Estimated by a model fitted to DFT

formula; symmetry; system; method; binding energy associated with Ag_Hf(0) + Ta_Hf(+1) → Ag_Hf–Ta_Hf(+1) [eV]
monoclinic HfO2; P21/c; Ag_Hf-Ta_Hf complex; ML-estimated HSE06; 0.19